Calculated results with some random noise added

Vacancy-assisted W on Pt sites (with V_Pt) in Pt [Fm-3m] (fcc) was studied in approximate r2SCAN, where its migration enthalpy (in all three dimensions) equals 3.55 eV.
Ca-site Na with an adjacent Ca vacancy in the -3 charge state in CaF2 [Fm-3m] (fluorite-type) was studied in approximate HSE06 (remark: The guest and the vacancy have formal charges of one sign, so they may repel, and be kept together only by the definition), where its hopping barrier for long-range diffusion (in all three dimensions) equals 2.02 eV.
The H interstitial in charge state +1 in GaP (zinc-blende) was studied in approximate r2SCAN, where its migration barrier (in all three dimensions) equals 0.85 eV.
Interstitial F atoms with charge -1 in BN [F-43m] (zinc-blende) was studied in approximate r2SCAN (remark: r2SCAN's barrier changed by -0.42 eV from the smaller supercell to the larger, so it may not be converged in the cell's size), where its activation energy for migration (in all three dimensions) equals 0.92 eV.